Estimates, from a fitted model

For each compound: ML-estimated static dielectric constant; ML-estimated highest zone-center phonon frequency [meV]; ML-estimated enthalpy of formation [eV per atom]; ML-estimated Debye characteristic temperature [K]
Ba2 Mg3 Nb4 O15, 31 111 -3.1 450
As4 Ca1 K2 O12, 7.3 120 -1.9 360
Cl1 O4 P3, 5.4 139 -1.5 240
Cu3 O12 Sr1 Zr4, 42 91.4 -2.9 550
Y4V2SO14, 10 130 -3.1 450
Mo2 Nd2 O13 Te2, 15 115 -2.3 310
B1 Ca2 I3 O13 Si1, 11 137 -1.8 330
La2 O9 Si3, 10 132 -3.5 440
Nb2 O8 Zn1 Zr1, 26 106 -2.9 470
Bi0.92Tb0.08I3 (No. 148), 9 19.8 -0.48 110
SrHf0.7Ti0.3O3, 48 101 -3.6 480
O9 V2 W2, 21 114 -2.4 430
Ca4 Co3 O10 Pr1, 16 84.3 -2.5 460
Ba1 Br2 O21 V6, 12 128 -1.9 310
Cu3 H3 N2 O3 Rb1 S1, 6.7 305 -0.65 260
O0.68B0.32, 2.8 212 -1.9 370